Estimated by a model fitted to DFT

With ML-r2SCAN+rVV10, we obtain for Fm-3m Cu(100) grown on Pm-3m ScRh3(100) a work of separation of 4.1 J/m².
Calculations on Pnma BaCu2Se2(100) grown on R-3m Ge4As2Te7(0001) with ML-r2SCAN+rVV10 yield a work of separation of 0.6 J/m².